Estimates, from a fitted model

Columns: ML-estimated bulk modulus [GPa]; ML-estimated enthalpy of formation [eV atom⁻¹]; ML-estimated highest phonon frequency ω_max [meV]
Eu3Sn2Br14 is 14.8, -1.6, 24.5
Ca0.97Ti0.52Si1.4Pt0.1O5 is 131, -3.2, 134
TiO12 is 13.6, -0.51, 177
I0.8H0.2 is 8.5, 0.07, 144
SmPdOF5 is 69, -2.7, 87.3
La0.4851Nd0.0539Ta3Te4 is 70, -0.58, 27.2
Pr2MgSi2 (space group P4/mbm, tetragonal) is 69, -0.73, 41.2
Re0.05Mo0.95B2 is 300, -0.41, 109